At the ML-r²SCAN level, a Ni$_{2}$B/3C-SiC(110) stack shows an energy per unit interface area of 2.01 J/m^2. At the ML-r2SCAN with HSE06's shift level, melt-quenched amorphous Ta$_{0.61}$Y$_{0.26}$Hf$_{0.13}$O$_{0.748}$N$_{0.952}$ (remark: a learned potential made the glass; this method failed a lab check) shows an estimated E$_{Tauc}$ of 3.15 eV. At the ML-r2SCAN+rVV10 level, the (100) surface of In2LaN3 (Cmc21) shows an E$_{vac}$ − E$_{VBM}$ of 4.18 eV. At the ML-r2SCAN with HSE06 band edges level, Rh on 4H-SiC(000-1) (remark: this method failed a lab check) shows an n-type Schottky barrier of 1.23 eV. According to ML-r2SCAN+rVV10, Rb2CeAcS4 (P2/m) has an estimated VBM–CBM gap of 0.92 eV. According to ML-r²SCAN, a (111)-oriented surface of FeLaH$_{3}$ (Pm-3m, cubic) has a specific surface energy of 1.19 J/m^2. At the ML-r2SCAN+rVV10 with HSE06 band edges level, Bi(0001) on InTaO4(−111) (wolframite structure) shows an n-type Schottky barrier of 2.02 eV. According to ML-RPBE, the (100) surface of VRuSi (Ima2) has an E$_{ads}$ of CO (RPBE) of -1.78 eV.